{"compound": "cubic TaC(100) grown on CrB-type TaB(001)", "method": "ML-r2SCAN+rVV10", "remark": "this method failed a lab check", "work of separation [J/m²]": 3.81}